Estimates, from a fitted model

For each compound: ML-estimated bulk modulus [GPa]; ML-estimated Debye temperature θ_D [K]; ML-estimated room-temperature thermal conductivity [W/(m K)]
Ge(Mo3O4)2 = 163, 411, 4.05
Tb2Si2S7 = 54, 293, 1.36
In2NiO4 = 178, 409, 7.1
Sc6O5 [C2/m] = 157, 617, 16.0
K₃MgP₂HO₈ = 56, 468, 1.69
Fe3K = 44.8, 250, 12.2
NI₃ = 8.4, 102, 1.11
ZnSi = 78, 408, 18.4
Cu₀.₇₆₈Zn₁.₁₅₂Ti₁.₀₄O₄ = 159, 496, 2.81
Ni2O = 179, 391, 23.9
Zr₂Pd₂GaSb [I4̄2d] = 122, 324, 5.1
Ge₂Lu = 85, 284, 18.2
iron dinitride = 233, 758, 47.2
RhFe₄ = 160, 383, 40.7
Ni₀.₉₆Pd₀.₀₄ = 186, 449, 153
Sc0.8Zr0.4F3.2 [Pm-3m] = 68, 409, 4.02